Nb5Si3(110)/rhombohedral MoS2(0001) contact / ML-r²SCAN+rVV10 with HSE06 band edges (remark: this method failed a lab check) / electron barrier height: 0.57 eV
Fm-3m Pd(100) on Pnma Sr3SiO(010) / ML-r²SCAN+rVV10 with HSE06 band edges (remark: this method failed a lab check) / electron barrier height: 1.00 eV
CoSi(110)/ScVO4(101) contact / ML-r²SCAN+rVV10 with HSE06 band edges (remark: this method failed a lab check) / electron barrier height: 0.45 eV
MoSi2(001)/Ca2Sn(001) contact / ML-r²SCAN+rVV10 with HSE06 band edges (remark: this method failed a lab check) / electron barrier height: 0.50 eV
NiGe(101)/La2SiO5(10-1) contact / ML-r²SCAN+rVV10 with HSE06 band edges (remark: this method failed a lab check) / electron barrier height: 2.82 eV
ZrW2(100)/CdCN2(01-12) contact / ML-r²SCAN+rVV10 with HSE06 band edges (remark: this method failed a lab check) / electron barrier height: 1.62 eV
Al(100)/LiNbO2(0001) contact / ML-r²SCAN+rVV10 with HSE06 band edges (remark: this method failed a lab check) / electron barrier height: 2.25 eV
TaSi2(0001)/YCuS2(100) contact / ML-r²SCAN+rVV10 with HSE06 band edges (remark: this method failed a lab check) / electron barrier height: 0.99 eV
VNi3(112)/Ge2Sb2Te5(0001) contact / ML-r²SCAN+rVV10 with HSE06 band edges (remark: this method failed a lab check) / electron barrier height: -0.05 eV
Fm-3m Al(111) on Pnma PbCl2(001), fit 2 / ML-r²SCAN+rVV10 with HSE06 band edges (remark: this method failed a lab check) / electron barrier height: 1.03 eV
Au(111)/SnS2(0001) contact / ML-r²SCAN+rVV10 with HSE06 band edges (remark: this method failed a lab check) / electron barrier height: 0.26 eV
Au(111)/SrSiO3(100) contact / ML-r²SCAN+rVV10 with HSE06 band edges (remark: this method failed a lab check) / electron barrier height: 3.61 eV
Ti5Si3(10-10)/InGaSb2(100) [zincblende (110)] contact / ML-r²SCAN+rVV10 with HSE06 band edges (remark: this method failed a lab check) / electron barrier height: -0.01 eV
Ti5Al2C3(0001)/ZrSe3(001) contact / ML-r²SCAN+rVV10 with HSE06 band edges (remark: this method failed a lab check) / electron barrier height: -0.13 eV
P63/mmc Nd(0001) on P4/nmm AgLaOS(102) / ML-r²SCAN+rVV10 with HSE06 band edges (remark: this method failed a lab check; 4f levels left out) / electron barrier height: 0.17 eV
YZn(100)/Sc2Te3(001) contact / ML-r²SCAN+rVV10 with HSE06 band edges (remark: this method failed a lab check) / electron barrier height: 0.06 eV